ML estimates for real and hypothetical materials (not simulated directly)

We ran ML-r2SCAN on the (20-1) surface of SrCu2SiSe4 (C2) (from the bulk band edges) and found that its ionization energy is 4.2 eV.
When the (01-1) surface of Cu2B2O5 (P-1) (from the bulk band edges) is calculated with ML-r2SCAN, the ionization energy is 6.1 eV.
We ran ML-HSE06 on the (10$\bar{1}$) surface plane of HfTiCrCoF$_{12}$ (P$\bar{1}$, No. 2) (from the bulk band edges) and found that its ionization energy is 7.7 eV.
We ran ML-HSE06 on the (20-1) surface of Sn2SiAs3 (C2/m) (from the bulk band edges) and found that its ionization energy is 4.9 eV.
We ran ML-r2SCAN on the (10$\bar{1}$0) surface plane of NaZnAlF$_{6}$ (P$\bar{3}$1c, No. 163) (from the bulk band edges) and found that its ionization energy is 8.8 eV.
When the (01$\bar{1}$2) surface plane of CaZr(SO$_{4}$)$_{3}$ (R3c, No. 161) (from the bulk band edges) is calculated with ML-r2SCAN, the ionization energy is 9.1 eV.
When the (10$\bar{1}$) surface plane of CaTiV$_{4}$O$_{11}$ (P1, No. 1) (from the bulk band edges) is calculated with ML-r²SCAN+U, the ionization energy is 5.8 eV.
We ran ML-HSE06 on the (01$\bar{1}$1) surface plane of CsK$_{2}$Sc(PO$_{4}$)$_{2}$ (P$\bar{3}$m1, No. 164) (from the bulk band edges) and found that its ionization energy is 6.3 eV.